All values below are estimates from a machine-learned model of what the named method would give, not calculations or measurements. Some random noise has been added.

The ML-estimated hybrid DFT (HSE06) prediction for the incremental binding energy (separate cluster and interstitial minus the combined complex, all neutral) of the S_i defect trapped by a monovacancy with four Be substituted in its first shell in Si is 6.0 eV.
Note on a cluster of one Al and one P substituted next to a vacancy in diamond-cubic germanium: total association energy (energy released when the vacancy and all dopants come together, all species neutral) with ML-estimated hybrid DFT (HSE06) is about 2.1 eV.
The predicted interstitial binding energy (relative to the existing neutral cluster and a distant neutral interstitial, positive if bound) for the Ag_i defect held at a monovacancy with four Mg substituted in its first shell in silicon-I, using ML-estimated hybrid DFT (HSE06), is 3.38 eV.
The ML-estimated hybrid DFT (HSE06) prediction for the sequential binding energy (energy with which the preformed neutral cluster holds one further neutral interstitial) of a cluster of one Se substituted next to a vacancy in diamond-cubic Ge (Fd-3m) with interstitial niobium attached is about 3.05 eV.
If you need the E_bind (positive if bound) for neutral pair from neutral constituents for the N–Co complex (N_i–Co_Ge) in zincblende SiGe (F-43m, alloy in an ordered configuration), ML-estimated hybrid DFT (HSE06) gives 1.3 eV.
Property: pair binding energy (isolated defects minus complex) for neutral pair from neutral constituents; system: Au on Ge's site next to interstitial Al in zinc-blende SiGe (F-43m, an ordered alloy); ML-estimated hybrid DFT (HSE06) value: 2.2 eV.
With ML-estimated hybrid DFT (HSE06), the overall cluster binding energy (all species neutral, positive when more stable than the fully separated parts) for a vacant site bordered by one C and three Te in substitutional positions in diamond cubic Si (Fd3̄m, #227) is about 9.09 eV.
This section concerns the MgSb3V complex in diamond-cubic Ge (Fd-3m) (remark: all defects neutral), whose total cluster binding energy in ML-estimated hybrid DFT (HSE06) is 6.5 eV.
Within the ML-estimated hybrid DFT (HSE06) approximation, the E$_{b}$ (energy released on pairing) for neutral pair from neutral constituents for P on Ge's site next to interstitial Na in zinc-blende SiGe (F-43m, an ordered alloy) takes the value 0.6 eV.
If ML-estimated hybrid DFT (HSE06) is used for As on the Si site next to Mn on the Ge site in zincblende GeSi (atomically ordered alloy), the resulting binding energy (neutral pair from neutral constituents, positive means attraction) is 2.0 eV.
Modelling a vacancy decorated with one Ga and two Sb on adjacent substitutional sites in diamond-cubic germanium (Fd-3m) with ML-estimated hybrid DFT (HSE06), one finds that the total binding energy (fully separated minus clustered, neutral charge states throughout) is 3.8 eV.
